Estimates, from a fitted model

Table. ML-estimated bandgap [eV].
AlLiP2Se6 2.55
Si0.026Ge0.966Sn0.0078Bi0.0002 0.68
AgSbP2S6 1.99
NbBi3O7 2.70
As4CdGa4S (R3m, rhombohedral) 1.42
In0.36Au0.64N (P6_3mc, hexagonal) 0.98
Tm0.153Ba0.017GeSe2 1.84
Li2MgGeO4 (I-42m) 5.90